Machine-learned estimates follow: all values approximate what the named method would give, and none is a calculation or measurement. Some random noise has been added.

We consider a complex of Cd substituting for Ge and a single P atom replacing Ge at nearest-neighbour separation in SiGe, ordered as zinc blende (the real alloy is random), for which the ML-predicted HSE06 pair binding energy (energy of the isolated neutral defects minus that of the neutral pair) is 1.5 eV.
ML-predicted r2SCAN predicts the work of adhesion (energy per area to part the interface into relaxed surfaces, leaving the impurity where the energy is lower) for the interface between Pd(001) and tugarinovite-type MoO2(100) containing P at a dose of 4.3e14 cm^-2 (remark: not checked against measurements) to be 0.70 J/m².
In this work, the pairing energy (isolated neutral defects minus neutral pair, positive if bound) for the first-neighbour pair formed by the Si_Sb substitutional defect and P on the Ga sublattice in GaSb (F-43m) at the ML-predicted HSE06 level is 1.45 eV.
The pairing energy (isolated neutral defects minus neutral pair, positive if bound) obtained with ML-predicted HSE06 for a single Co atom replacing Ge in the first coordination shell of substitutional Li in Ge (Fd-3m) is 0.9 eV.
The short answer is that the ML-predicted HSE06 interstitial detachment energy (cost of moving the added interstitial far from the cluster, all species neutral) for Si containing an extra Nb atom between lattice sites attached to a monovacancy with one Al substituted in its first shell is 2.2 eV.
When an interface holding Cr at an areal density of 7.3 nm^-2 between Ag(111) and Ni2Si(210) (Co2Si structure) (remark: this method has passed no lab check, and failed one on pairs that react) is treated with ML-predicted r2SCAN+rVV10, the relaxed work of separation is 2.57 J/m².
Turning to a complex of one vacancy and one Sn and two Se on adjoining lattice sites in silicon, the ML-predicted HSE06 vacancy-dopant cluster binding energy (amount by which the neutral cluster lies below all its isolated neutral parts) amounts to 5.8 eV.
The ML-predicted HSE06 value of the pair stabilization energy (energy saved by combining two neutral defects into a neutral complex) for a complex of Zn at a site normally held by Ge and Al at an interstitial site at nearest-neighbour separation in SiGe (F-43m) is about 1.91 eV.
The value we adopt for the ML-predicted HSE06 complex binding energy (sum of the two neutral formation energies minus that of the neutral pair) of the 1NN complex of Au at an interstitial site with Bi on the O sublattice in hexagonal La2O3 is 1.26 eV.
